About these data: all values are estimated by a machine-learned model of the named method and are neither calculated nor measured. Some random noise has been added.

Entry for Cu2O (Pn-3m) with the V_O defect sitting right next to the C_i defect: ML-HSE06 defect-pair binding energy (all species neutral, positive for attraction) = 2.08 eV.
Checked the ML-r2SCAN+rVV10 relaxed film-substrate work of separation for an overlayer of Re(0001) on zircon-type YVO4(100) with an amount of Cl equivalent to 0.50 ML at the buried interface (remark: this method failed a lab check: a work of adhesion's change between two substrates) and got 0.31 J/m2.
Evaluating the pairwise binding energy for the nearest-neighbour configuration of a single Na atom replacing Cu and Hf occupying one Cu site in Cu2O (remark: all defects neutral) with ML-HSE06 gives 0.6 eV.
As for a defect pair in ZnS with the Ti-on-Zn substitution next to a vacancy on the Zn sublattice, the binding energy (energy released when two neutral defects form a neutral pair) with ML-HSE06 comes out at 4.14 eV.
The entry for the Nb-on-Si substitution immediately neighbouring the Y_Si substitutional defect in Si records the ML-HSE06 pair binding strength (energy by which the neutral pair lies below its separate neutral constituents) as about 3.7 eV.
Modelling an interstitial H atom at the interface between Li (bcc) and Si(001) (remark: an idealized interface) with ML-r2SCAN, one finds that the bulk-to-interface transfer energy (dopant energy at the best interface site minus that in the semiconductor) is -1.75 eV.
For an overlayer of Pd(111) on tugarinovite-type MoO2(-101) with F at 13.6 atoms per nm² at the buried interface (remark: this method has passed no lab check, and failed one on pairs that react), the relaxed interfacial work of separation at the ML-r2SCAN+rVV10 level of theory is about 1.8 J/m2.
The predicted neutral binding energy (referenced to the two isolated neutral defects, positive if pairing is favoured) for a complex of interstitial Cu and vanadium on a host lattice site at nearest-neighbour separation in germanium, using ML-HSE06, is 1.40 eV.
The entry for the P-on-Si substitution where Ga meets Si(110) (remark: an idealized interface) records the ML-r2SCAN interfacial segregation energy as about -0.58 eV.
For a complex of Ni substituting for Ge and a vacancy left by a missing Ge atom at nearest-neighbour separation in germanium, the defect binding energy (pair and separate parts all uncharged, positive means bound) at the ML-HSE06 level of theory is 1.17 eV.
The ML-HSE06 data give the binding energy for the nearest-neighbour pair of the H-on-O substitution and Sr occupying one Al site in α-Al2O3 (remark: all defects neutral) as 2.2 eV.
ML-r2SCAN puts the segregation energy (final minus initial energy as the dopant leaves the semiconductor interior for the best interface site) for In at a site normally held by Ge at an interface site in the Sc/Ge(110) stack (remark: an idealized interface) at -1.3 eV.
Note that the ML-r2SCAN relaxed work of adhesion for BaO-ended BaSnO3(001) (cubic perovskite structure) coated with Ru(0001), with N at a dose of 4.9e14 cm^-2 at the boundary (remark: not checked against measurements) is about 0.45 J/m2.
The ML-HSE06 capture energy (drop in energy on adding one neutral interstitial to the neutral cluster) for a dopant-vacancy complex of composition As3V in Ge after capturing an interstitial F atom is 1.7 eV.
Modelling the interface between Pd(001) and rutile-type IrO2(110) containing B at 14.0 atoms per nm² (remark: not checked against measurements) with ML-r2SCAN, one finds that the relaxed work of adhesion is about 2.68 J/m².
